Estimates from a network trained on simulations for known or invented materials (not simulated directly):

[ML-r²SCAN+rVV10] Fm3̄m NbC(100) on P6₃mc BeO(101̄0): shortest nearest-neighbor distance across the interface = 2.03 Å
[ML-r²SCAN+rVV10] P6₃/mmc V₂AlC(0001) on R3̄ Te₄O₉(0001): shortest nearest-neighbor distance across the interface = 1.89 Å